rhombohedral BaY2CoIrRu3 [R-3m, #166] | ML-r²SCAN | energy of the lowest-lying plasmon: 10.3 eV
orthorhombic La3Cu3Zn8 [Immm, #71] | ML-r²SCAN | energy of the lowest-lying plasmon: 12.6 eV
orthorhombic MgRhGe [Pnma, #62] | ML-r²SCAN | energy of the lowest-lying plasmon: 17.8 eV
monoclinic BaMg3Ge2 [C2/m, #12] | ML-r²SCAN | energy of the lowest-lying plasmon: 11.7 eV
tetragonal ordered Hf1.75Ti0.25Al0.25In0.75 [P4/mmm, #123] | ML-r²SCAN | energy of the lowest-lying plasmon: 15.5 eV
tetragonal Ca3Mg3Fe2Ge4 [P4/mmm, #123] | ML-r²SCAN | energy of the lowest-lying plasmon: 14.2 eV
tetragonal Rh2Ni5Al [I4/mmm, #139] | ML-r²SCAN | energy of the lowest-lying plasmon: 15.3 eV
orthorhombic PtPd2 [Pnnm, #58] | ML-r²SCAN | energy of the lowest-lying plasmon: 17.5 eV